- non-crystalline Si₀.₆₈Ta₀.₃₂OxNy (N/(N+O) = 0.37): ML-r²SCAN (remark: a learned potential made the glass) predicted bandgap with tail states 2.37 eV